Every entry in this file is a machine-learned estimate of what the listed functional would return, not a calculated or measured result. Some random noise has been added.

At the ML-HSE06 level, the defect-pair binding energy (all species neutral, positive for attraction) for a complex of an interstitial Ru atom and a single F atom replacing Si at nearest-neighbour separation in SiGe is 2.4 eV.
For SiGe (F-43m) with the Nb_Ge substitutional defect sitting right next to a single Al atom replacing Si, ML-HSE06 gives the binding energy (separated minus paired, all defects neutral) as 1.09 eV.
Based on ML-r2SCAN, the solute segregation energy (energy with the dopant at its preferred interface site less that with it in the semiconductor) for Te at a site normally held by Si at the junction of TaNi2 and Si(111) (remark: an idealized interface) is estimated at about -1.3 eV.
The ML-r2SCAN+rVV10 result for the film-substrate work of separation (including relaxation, with the impurity remaining on the surface where it is more stable) of Co(0001) in contact with Al-ended 211 MAX-type Ti2AlN(0001) across an interface containing 2.9 atoms/nm² of Cl (remark: this method has passed no lab check, and failed one on pairs that react) is about 2.03 J/m2.
For the neutral-pair binding energy (positive when the pair is more stable than its separate neutral parts) for one Be atom in place of a host Si atom immediately neighbouring a vacant Si site in β-Si3N4, the ML-HSE06 value is 1.63 eV.
The ML-r2SCAN functional places the work of separation after relaxation for an interface holding 0.64 ML of H between Tl(0001) and rock salt-type TiC(001) (remark: not checked against measurements) at about 0.3 J/m².
For a vacancy whose nearest neighbours include three Bi in Ge with a single H interstitial attached, ML-HSE06 gives the incremental binding energy (separate cluster and interstitial minus the combined complex, all neutral) as 2.0 eV.
Going by ML-r2SCAN, the relaxed separation work (lower of the values for leaving the impurity on the film or on the substrate) for Ir(111) deposited over 4.1 atoms of H per square nanometre on rutile-type RuO2(101) (remark: not checked against measurements) should be 1.51 J/m².
What does ML-HSE06 give for the interstitial detachment energy (cost of moving the added interstitial far from the cluster, all species neutral) of the Cr_i defect added to a single Sb4V defect in Ge (Fd-3m)? 1.3 eV.
The interface segregation energy (referenced to the dopant inside the semiconductor, negative if the best interface site attracts it) for Mo3Ge on Si(111) with the C interstitial at the interface (remark: an idealized interface), according to ML-r2SCAN, is about -1.7 eV.
With ML-HSE06, the pair binding energy (neutral charge states, negative if unbound) for the B-on-Ge substitution directly beside a single Pd interstitial in SiGe is 1.42 eV.
The ML-HSE06 number for the interstitial binding energy (relative to the existing neutral cluster and a distant neutral interstitial, positive if bound) of the complex formed when the F interstitial joins a vacancy with one N on neighbouring lattice sites in silicon is 2.82 eV.
